Tl4SnGeS2(110) [No. 122] by ML-r2SCAN+rVV10 → ionization potential 4.1 eV
Zn2CdO3(100) [No. 44] by ML-r2SCAN+rVV10 → ionization potential 5.9 eV
Pb3(BO3)2(100) [No. 2] by ML-r2SCAN meta-GGA → ionization potential 5.3 eV
NaTbCdTe3 [Cmcm], (001) surface by ML-r2SCAN+rVV10 (remark: 4f levels left out) → ionization potential 5.2 eV
AuSiTeS(010) [No. 9] by ML-r2SCAN+rVV10 → ionization potential 5.5 eV
TbBrF2 [R-3m], (10-17) surface by ML-r2SCAN+rVV10 (remark: 4f levels left out) → ionization potential 7.5 eV
KMg4CdGa2SiP7(100) [No. 2] by ML-r2SCAN+rVV10 → ionization potential 4.3 eV
NaCaP3O9(131) [No. 2] by ML-r2SCAN+rVV10 → ionization potential 7.6 eV
Ni3WO6(0001) [No. 148] by ML-r2SCAN+U → ionization potential 5.8 eV
BaTiN2 [P4/nmm], (001) surface by ML-r2SCAN+rVV10 → ionization potential 1.9 eV
ScLiAgBiS4 [P-3], (0001) surface by ML-r2SCAN+rVV10 → ionization potential 5.1 eV
K4Sn3Se8(100) [No. 68] by ML-r2SCAN+rVV10 → ionization potential 5.6 eV
La2PbNbO3N3(011) [No. 6] by ML-r2SCAN meta-GGA → ionization potential 4.5 eV
Ba2AuN(01-12) [No. 166] by ML-r2SCAN+rVV10 → ionization potential 2.8 eV
AlSb2RhSe6 [Pmc21], (120) surface by ML-r2SCAN meta-GGA → ionization potential 5.4 eV
Ca4SnSe2S3(001) [No. 129] by ML-r2SCAN meta-GGA → ionization potential 4.1 eV